Calculated results with some random noise added

When Li at a Ga site paired with Zn in place of one Ga atom in wurtzite GaN is calculated with approximate HSE06, the binding energy when E_F lies at mid-gap is -0.94 eV.
We ran approximate HSE06 on a complex of substitutional Y on the Hf sublattice and Zr on the Hf site in monoclinic HfO2 and found that its energy gain upon Y_Hf(0) + Zr_Hf(0) → Y_Hf–Zr_Hf(0) is -0.09 eV.
When a Nb_Zr substitution paired with Y in place of one Zr atom in monoclinic ZrO2 is calculated with approximate HSE06, the binding energy of the complex formed via Nb_Zr(-1) + Y_Zr(-1) → Nb_Zr–Y_Zr(-2) is -0.51 eV.
We ran approximate HSE06 on the V_Si-Li_i pair in silicon (remark: the atom fills the vacancy) and found that its binding energy in the neutral charge state is 1.43 eV.